A fitted model's guesses for real and hypothetical materials (not calculations):

[ML-r2SCAN] Na2 Pb3 Te6 Th1 (space group C2/m, no. 12), temperature: 300: mean κ_lat at 300 K with no phonon–isotope scattering (r2SCAN phonon BTE) = 0.63 W/(m K)
[ML-r2SCAN] Cs1 O20 Rb5 Si8 Sr1 (space group Pm, no. 6), temperature: 300: mean κ_lat at 300 K with no phonon–isotope scattering (r2SCAN phonon BTE) = 0.74 W/(m K)
[ML-r2SCAN] Ga3 La3 O14 Sc2 Sn1 (space group P321, no. 150): mean κ_lat at 300 K with no phonon–isotope scattering (r2SCAN phonon BTE) = 1.34 W/(m K)
[ML-r2SCAN+rVV10] TlGeTe2 (space group P21/c), temperature: 300: mean κ_lat at 300 K with no phonon–isotope scattering (r2SCAN phonon BTE) = 0.33 W/(m K)
[ML-r2SCAN] Al2 O12 Se3 (space group C2/m, no. 12), 300 K: isotopically pure lattice thermal conductivity = 2.51 W/(m K)
[ML-r2SCAN+rVV10] CaCdGe (space group F-43m), temperature: 300: mean κ_lat at 300 K with no phonon–isotope scattering (r2SCAN phonon BTE) = 3.5 W/(m K)
[ML-r2SCAN+rVV10] Ag1 Li1 Ni1 S6 Ti2 (space group P-31m, no. 162), 300 K: isotopically pure lattice thermal conductivity = 1.56 W/(m K)
[ML-r2SCAN] CdNb2O4 (space group Pbcm), temperature: 300: mean κ_lat at 300 K with no phonon–isotope scattering (r2SCAN phonon BTE) = 14.0 W/(m K)
[ML-r2SCAN+rVV10] As1 Ca3 P1 (space group P3m1, no. 156), temperature: 300: mean κ_lat at 300 K with no phonon–isotope scattering (r2SCAN phonon BTE) = 1.95 W/(m K)
[ML-r2SCAN+rVV10] Lu2 S5 Ti1 (space group C2/m, no. 12), temperature: 300: mean κ_lat at 300 K with no phonon–isotope scattering (r2SCAN phonon BTE) = 3.6 W/(m K)
[ML-r2SCAN+rVV10] B4 Ga3 In1 O12 (space group P21/c, no. 14): mean κ_lat at 300 K with no phonon–isotope scattering (r2SCAN phonon BTE) = 9.8 W/(m K)
[ML-r2SCAN] Mn2AgF6 (space group Cmce), at 300 K: isotopically pure lattice thermal conductivity = 2.09 W/(m K)
[ML-r2SCAN] F1 O4 V1 Zn2 (space group C2/c, no. 15), 300 K: isotopically pure lattice thermal conductivity = 2.30 W/(m K)
[ML-r2SCAN] Fe1 In4 O3 S9 Sc3 (space group P1, no. 1), 300 K: isotopically pure lattice thermal conductivity = 2.94 W/(m K)
[ML-r2SCAN] Ra3Ca2Sc2In2O11 (space group Iba2), at 300 K: isotopically pure lattice thermal conductivity = 1.80 W/(m K)
[ML-r2SCAN] Cu3 O16 W4 Zn1 (space group P1, no. 1), 300 K: isotopically pure lattice thermal conductivity = 3.5 W/(m K)
[ML-r2SCAN] Hf2 Mn1 S6 Tl2 (space group Pbcn, no. 60), 300 K: isotopically pure lattice thermal conductivity = 0.88 W/(m K)
[ML-r2SCAN+rVV10] Be8 Cd7 Hg1 Te32 Zn16 (space group Pmn21, no. 31), 300 K: isotopically pure lattice thermal conductivity = 3.6 W/(m K)
[ML-r2SCAN+rVV10] Sb2 Sr1 Te4 (space group Pnma, no. 62), 300 K: isotopically pure lattice thermal conductivity = 0.69 W/(m K)
[ML-r2SCAN+U] F6 Li1 Mg1 Rh1 (space group P312, no. 149), 300 K: isotopically pure lattice thermal conductivity = 6.6 W/(m K)
[ML-r2SCAN] MgGe2B4S9 (space group P21), at 300 K: isotopically pure lattice thermal conductivity = 2.13 W/(m K)
[ML-r2SCAN] Ac2 Al1 Lu1 O6 (space group C2, no. 5), 300 K: isotopically pure lattice thermal conductivity = 3.7 W/(m K)
[ML-r2SCAN] PuAgZrSe4 (space group Imma), at 300 K: isotopically pure lattice thermal conductivity = 1.27 W/(m K)
[ML-r2SCAN] As1 F1 Sr1 Zn1 (space group P21/c, no. 14): mean κ_lat at 300 K with no phonon–isotope scattering (r2SCAN phonon BTE) = 3.10 W/(m K)